ML-r²SCAN predicts that Mg8Ge12Pd7Rh7 (No. 65) has a wavelength (dip in reflectance) of 480 nm.
ML-r²SCAN gives Y2Hf3Cu5NiAu18 (No. 99) a wavelength (dip in reflectance) of 493 nm.